Surrogate-model predictions

ML-estimated HSE06 run on rhombohedral LaAlO3, N_O-Ni_Al pair finished: charge-conserving binding energy for N_O(+3) + Ni_Al(-1) → N_O–Ni_Al(+2) = 1.57 eV
surrogate HSE06 run on 2H-AlN, vacancy of N next to interstitial Fe finished: Fermi-level-dependent binding energy at the valence band's top = -2.34 eV
ML-HSE06 run on monoclinic HfO2, In on Hf's site next to La on Hf's site finished: binding energy of the complex formed via In_Hf(-1) + La_Hf(-1) → In_Hf–La_Hf(-2) = -0.06 eV
ML-HSE06 run on 4H-SiC, first-neighbour pair formed by one Zr atom in place of a host Si atom and interstitial Co finished: binding energy associated with Zr_Si(0) + Co_i(+1) → Zr_Si–Co_i(+1) = 0.51 eV
ML-HSE06 run on beta-Ga2O3 (space group C2/m), Nb at a site normally held by Ga immediately neighbouring the O interstitial finished: binding energy of the neutral pair = 2.44 eV
estimated HSE06 run on alpha-Al2O3, Ca substituting for Al next to Na at an Al site finished: binding energy of the complex formed via Ca_Al(-1) + Na_Al(-2) → Ca_Al–Na_Al(-3) = -0.74 eV
ML-estimated HSE06 run on monoclinic ZrO2 (space group P21/c), vacant zirconium site next to a fluorine interstitial finished: binding energy in the neutral charge state = 0.59 eV
ML-estimated HSE06 run on c-In2O3, Cd_In-N_O complex finished: fixed-charge binding energy for Cd_In(-1) + N_O(+4) → Cd_In–N_O(+3) = 2.26 eV
ML-estimated HSE06 run on cubic diamond (C), single Fe interstitial directly beside the Au-on-C substitution finished: binding energy (positive if they attract) (Au_C(0) + Fe_i(+1) → Au_C–Fe_i(+1)) = 3.43 eV
ML-HSE06 run on zinc-blende GaP, Fe interstitial and substitutional N on the P site side by side finished: binding energy (positive if they attract) (N_P(0) + Fe_i(+1) → N_P–Fe_i(+1)) = 0.14 eV
surrogate HSE06 run on alpha-GaN, Be on Ga's site next to interstitial N finished: binding energy (Fermi level at mid-gap) = 1.59 eV
ML-estimated HSE06 run on HfZrO4 (space group Pc), Cd on Hf's site next to interstitial H, an ordered alloy finished: binding energy for all-neutral constituents = 4.85 eV
ML-HSE06 run on β-Si3N4, first-neighbour pair formed by substitutional C on the N site and one Mg atom in place of a host Si atom finished: complex binding energy, C_N(0) + Mg_Si(-2) → C_N–Mg_Si(-2) = -0.33 eV
surrogate HSE06 run on ZB InP, V_In-Na_i complex finished: pair binding energy (v_In(-2) + Na_i(+1) → v_In–Na_i(-1)) = 1.07 eV
ML-predicted HSE06 run on bulk 2H-MoS2, nearest-neighbour configuration of an interstitial C atom and Be on the Mo sublattice finished: binding energy associated with Be_Mo(-2) + C_i(+1) → Be_Mo–C_i(-1) = 3.42 eV
ML-predicted HSE06 run on α-quartz SiO2, Fe at an interstitial site directly beside an extra K atom between lattice sites finished: binding energy when E_F lies at the conduction band's bottom = 0.73 eV
surrogate HSE06 run on SiGe, ordered as zinc blende (the real alloy is random), Zr in place of one Ge atom beside a Sn_Ge substitution finished: binding energy at E_F = the conduction band's bottom = 0.03 eV
surrogate HSE06 run on rutile SnO2, complex of a Si atom occupying a Sn site and interstitial Co finished: charge-neutral pair binding energy = 0.54 eV
ML-predicted HSE06 run on cubic Y2O3, complex of the Al_Y substitutional defect and the P_Y substitutional defect at nearest-neighbour separation finished: association energy for Al_Y(0) + P_Y(-2) → Al_Y–P_Y(-2) = 0.68 eV
ML-estimated HSE06 run on rutile TiO2, Mg_Ti-Te_O complex finished: association energy for Mg_Ti(-2) + Te_O(+2) → Mg_Ti–Te_O(0) = 0.6 eV
ML-predicted HSE06 run on h-BN, Si on B's site next to W on B's site finished: binding energy of the +1 complex = 0.72 eV
estimated HSE06 run on ZB GaAs, nearest-neighbor pair of an extra, interstitial fluorine atom and indium in place of one gallium atom finished: pair binding energy at total charge +1 = -0.07 eV
ML-estimated HSE06 run on diamond cubic Si, O substituting for Si next to the Fe_Si substitutional defect finished: binding energy (positive if they attract) (Fermi level at the conduction band's bottom) = 1.42 eV
ML-HSE06 run on HfSiO4 (space group I41/amd), extra H atom between lattice sites next to the W_Si substitutional defect finished: binding energy (positive if they attract) (W_Si(0) + H_i(+1) → W_Si–H_i(+1)) = 0.81 eV